Values estimated by a neural network for materials that may not exist (not first-principles results):

1L-SnSe2 contacted by silver(111) | ML-r²SCAN+rVV10 with HSE06 band edges (remark: this method failed a lab check) | electron injection barrier 0.00 eV
1L-phosphorene contacted by ruthenium(0001) | ML-r²SCAN+rVV10 with HSE06 band edges (remark: this method failed a lab check) | electron injection barrier 0.51 eV
1L-TiS3 contacted by zirconium silicon telluride | ML-r²SCAN+rVV10 with HSE06 band edges (remark: this method failed a lab check) | electron injection barrier 0.37 eV
1L-SnSe contacted by nickel disilicide (111) | ML-r²SCAN+rVV10 with HSE06 band edges (remark: this method failed a lab check) | electron injection barrier 0.82 eV
1L-PbI2 contacted by magnesium(0001) | ML-r²SCAN+rVV10 with HSE06 band edges (remark: this method failed a lab check) | electron injection barrier -0.28 eV
monolayer GeSe on Ni(111) | ML-r²SCAN+rVV10 with HSE06 band edges (remark: this method failed a lab check) | electron injection barrier 0.88 eV
1L-WSi2N4 contacted by osmium(0001) | ML-r²SCAN+rVV10 with HSE06 band edges (remark: this method failed a lab check) | electron injection barrier 1.63 eV
1L-WSSe (Se side down) contacted by AuIn2(111) | ML-r²SCAN+rVV10 with HSE06 band edges (remark: this method failed a lab check) | electron injection barrier 0.87 eV
1L-BiOBr contacted by ruthenium(10-11) | ML-r²SCAN+rVV10 with HSE06 band edges (remark: this method failed a lab check) | electron injection barrier -0.49 eV
1L-PtSe2 contacted by HfSiS | ML-r²SCAN+rVV10 with HSE06 band edges (remark: this method failed a lab check) | electron injection barrier 0.76 eV
1L-ZrNCl contacted by iron(110) | ML-r²SCAN+rVV10 with HSE06 band edges (remark: this method failed a lab check) | electron injection barrier 0.07 eV
monolayer α-In2Se3 (octahedral In down) on Au(100) | ML-r²SCAN+rVV10 with HSE06 band edges (remark: this method failed a lab check) | electron injection barrier -0.44 eV
1L-MoS2 contacted by cadmium(0001) | ML-r²SCAN+rVV10 with HSE06 band edges (remark: this method failed a lab check) | electron injection barrier 0.23 eV
1L-HfSe2 contacted by cobalt(0001) | ML-r²SCAN+rVV10 with HSE06 band edges (remark: this method failed a lab check) | electron injection barrier 0.20 eV
1L-Bi2Se3 contacted by lead(111) | ML-r²SCAN+rVV10 with HSE06 band edges (remark: this method failed a lab check) | electron injection barrier -0.84 eV
1L-PbI2 contacted by zirconium ditelluride | ML-r²SCAN+rVV10 with HSE06 band edges (remark: this method failed a lab check) | electron injection barrier 0.80 eV
1L-ZrSe2 contacted by tungsten disilicide (110) | ML-r²SCAN+rVV10 with HSE06 band edges (remark: this method failed a lab check) | electron injection barrier 0.30 eV
monolayer WSe2 on ZrSiTe | ML-r²SCAN+rVV10 with HSE06 band edges (remark: this method failed a lab check) | electron injection barrier 1.43 eV
monolayer MoSSe (Se side down) on Ir(111) | ML-r²SCAN+rVV10 with HSE06 band edges (remark: this method failed a lab check) | electron injection barrier 1.02 eV
1L-WSSe (S side down) contacted by thallium(0001) | ML-r²SCAN+rVV10 with HSE06 band edges (remark: this method failed a lab check) | electron injection barrier 0.21 eV
monolayer ZrNCl on Td-WTe2 | ML-r²SCAN+rVV10 with HSE06 band edges (remark: this method failed a lab check) | electron injection barrier 0.21 eV
monolayer MoSSe (S side down) on V(110) | ML-r²SCAN+rVV10 with HSE06 band edges (remark: this method failed a lab check) | electron injection barrier 0.77 eV
1L-PtSe2 contacted by hafnium ditelluride | ML-r²SCAN+rVV10 with HSE06 band edges (remark: this method failed a lab check) | electron injection barrier 0.80 eV
1L-WS2 contacted by molybdenum(111) | ML-r²SCAN+rVV10 with HSE06 band edges (remark: this method failed a lab check) | electron injection barrier 0.67 eV